Output of a DFT surrogate for materials that may not exist (not simulated directly):

Crystal & Symmetry & Functional & E$_{coh}$ [eV per atom] \\
\hline
CLa$_3$Li$_2$ & I4/mmm, #139 & ML-r2SCAN meta-GGA & 3.78 \\
Hf2Nb4Al3C3 & C2/c & ML-r2SCAN meta-GGA & 6.71 \\